Approximate values from a learned model for real and hypothetical materials.

formula, space group, case, functional, remark, result
Al₂O₃–LaRh interface, -, -, ML-r²SCAN, a learned potential made the glass, work of separation W_sep without relaxation 2.33 J/m²
"amorphous BCaSiTiON (15.6 at.% B, 11.2 at.% Ca, 9.4 at.% Si, 8.5 at.% Ti, 25.5 at.% O and 29.9 at.% N)", -, -, ML-r²SCAN, a learned potential made the glass, total dielectric constant (electronic + ionic) 11.5
SrTiN2, Fd-3m, -, ML-HSE, -, estimated bandgap energy 1.54 eV
"amorphous silicon phosphorus titanium oxide (P/(Si+P+Ti) = 0.25, Ti/(Si+P+Ti) = 0.21)", -, -, ML-r²SCAN+rVV10, a learned potential made the glass, formation energy per atom -2.85 eV per atom
"amorphous tin indium silicon oxide (In/(Sn+In+Si) = 0.19, Si/(Sn+In+Si) = 0.17)", -, -, ML-r²SCAN, a learned potential made the glass, total dielectric constant (electronic + ionic) 13.1
amorphous As18Ge8Te74, -, -, an ML model of a learned potential, -, density 5.48 g cm⁻³
SrSn(PO₄)₂, "C2/c, #15", Si(P) defect, "an ML model of the study of a defect (r²SCAN, against HSE06's band edges)", further charges may be stable, "E_form (mid-gap Fermi level, growth conditions favoring the defect) 0.89 eV"
Zn₃Si₆B₂W₃N₁₈, "P2/m, #10", -, ML-HSE, -, estimated bandgap energy 2.37 eV
Y2Mg2InSiO8, C2/c, -, ML-r²SCAN, -, "average lattice thermal conductivity κ_L at 300 K without isotope scattering (Boltzmann transport equation, r2SCAN) 3.4 W/m-K"
"tetragonal InGaP₂(001) [zincblende (100)] covered by hexagonal AlB₂(10-11), coincidence cell 2", -, -, ML-r²SCAN+rVV10 with HSE06 band edges, this method failed a lab check, n-type Schottky barrier 0.97 eV
mazorite (Ba₃(PO₄)₂), -, La(Ba) defect, ML-r²SCAN with HSE06 band edges, further charges may be stable, E(1+/0) - E_VBM 6.01 eV
BiYNiTe₄, "Pnnm, #58", -, ML-r²SCAN+rVV10, -, effective mass of electrons 0.76 m_0